Surrogate-model predictions

Q: What does ML-HSE06 give for Se on O's site next to Sr on Mg's site in rock-salt MgO?
A: The binding energy with the Fermi level at the conduction band's bottom is 0.05 eV.

Task: estimate the ML-estimated HSE06 result for the O_C substitutional defect and the K interstitial side by side in diamond (C) (remark: shallow levels aren't counted).
Answer: ε(0/-1) measured down from the conduction band edge 1.82 eV

Q: What does estimated HSE06 give for interstitial Fe next to interstitial O in 4H-SiC (P63mc)?
A: The complex binding energy with E_F at the valence band's top is 0.83 eV.

Q: What does surrogate HSE06 give for the As_O-Si_Hf complex in HfZrO4 (Pc) (an ordered alloy)?
A: The fixed-charge binding energy (q = +7) is 2.92 eV.

Task: estimate the ML-r2SCAN result for the +1 state of the Si interstitial in Ge (Fd-3m) (diamond-cubic).
Answer: hopping barrier for long-range diffusion 0.74 eV

Q: What does estimated r2SCAN give for the C_Mo-V_Mo pair in Mo (Im-3m) (bcc)?
A: The migration barrier is 1.46 eV.

Q: What does ML-predicted HSE06 give for the Zn_Ga substitutional defect as a nearest neighbour of a single As atom replacing Ga in β-Ga2O3 (remark: shallow levels aren't counted)?
A: The +1/-1 ionization level above the VBM is 3.35 eV.

Q: What does estimated HSE06 give for substitutional hafnium on the tin sublattice beside a germanium atom occupying a tin site in rutile SnO2 (P42/mnm) (remark: shallow levels aren't counted)?
A: The thermodynamic charge transition level (+1/0) from the valence band is 0.43 eV.